# Learned estimates of DFT results for real and hypothetical materials (not simulated directly)

Compound  Functional  Electron Schottky barrier [eV]
Au (001)–orthorhombic perovskite-structured CaTiO₃ (001) interface  ML-r2SCAN+rVV10 with HSE06 band edges  0.78
Tl (0001)–Zr-terminated orthorhombic perovskite-structured CaZrO₃ (010) interface  ML-r2SCAN+rVV10 with HSE06 band edges  1.99
Sr(111) on BaO-ended BaZrO3(001) (cubic perovskite structure)  ML-r2SCAN+rVV10 with HSE06 band edges  0.34
Ru(0001) on V2O5(001) (shcherbinaite structure)  ML-r2SCAN+rVV10 with HSE06 band edges  0.48
Pt3Sn(111) on Hf-ended SrHfO3(101) (orthorhombic perovskite structure)  ML-r2SCAN+rVV10 with HSE06 band edges  3.24
W(110) on SrO-ended SrTiO3(001) (cubic perovskite structure)  ML-r2SCAN+rVV10 with HSE06 band edges  0.05
Pb (001)–rhombohedral oxyfluoride-structured YOF (0001) interface  ML-r2SCAN+rVV10 with HSE06 band edges  2.85
Ag (111)–wurtzite-structured AlN (112̄0) interface  ML-r2SCAN+rVV10 with HSE06 band edges  3.01